Rough figures, taken from calculations and perturbed at random.

Approximate r2SCAN (VASP, relaxed) puts the segregation energy from the bulk for B for Ge in the film (site 1, with 1 Ti, 3 Ge and 1 Si as neighbours) at a contact of amorphous Ti0.50(Si,Ge)0.50 on Si0.5Ge0.5, sample 1 at about -0.3 eV.
Property: segregation energy from the bulk; system: substitutional B on Si site 2 of plane 2, with 4 Si nearest neighbors, in sample 3 of an amorphous Ni<sub>0.50</sub>Si<sub>0.50</sub> contact to Si; approximate HSE06 (Ansatz, unrelaxed, k points: 2) value: -0.12 eV.
System: Ga for Ge in plane 3 (site 5, with 2 Ge and 2 Si as neighbours) at a contact of amorphous Ti0.50(Si,Ge)0.50 on Si0.5Ge0.5, wide sample 7; functional: approximate HSE06 with spin–orbit coupling; segregation energy from the bulk: -0.44 eV.
Here the segregation energy from the bulk for substitutional B on Si site 2 of plane 4, with 4 Si nearest neighbors, in sample 10 of an amorphous Ti<sub>0.50</sub>Si<sub>0.50</sub> contact to Si is given by approximate r2SCAN (VASP, relaxed, cells: 4, k points: 1) as about -0.5 eV.
System: substitutional S on Ge site 3 (4 Ti and 3 Si neighbors) in the amorphous Ti<sub>0.50</sub>(Si,Ge)0.50 contact film on Si<sub>0.5</sub>Ge<sub>0.5</sub> (wide sample 3); functional: approximate HSE06 with spin–orbit coupling; segregation energy from the bulk: about -2.45 eV.
According to approximate r2SCAN (VASP, relaxed), the segregation energy from the bulk for boron replacing silicon at site 3 (surrounded by 3 Co and 2 Si) in atomic plane 1 of sample 4 of an amorphous Co<sub>0.50</sub>Si<sub>0.50</sub> contact on silicon equals 0.4 eV.
If approximate HSE06 (Ansatz, unrelaxed) is used for Si<sub>0.5</sub>Ge<sub>0.5</sub> contacted by amorphous Ti<sub>0.50</sub>(Si,Ge)0.50 (sample 4) with P in place of Ge at site 4 of plane 3 (neighboring atoms: 3 Ge, 1 Si), the resulting segregation energy from the bulk is about -0.5 eV.
Our approximate r2SCAN (VASP, relaxed) estimate of the segregation energy from the bulk for As in a void on the film side of the a-Ti<sub>0.62</sub>(Si,Ge)0.38/Si<sub>0.5</sub>Ge<sub>0.5</sub> interface (sample 1, site 3, coordinated by 3 Ti, 3 Ge and 1 Si) is -1.3 eV.
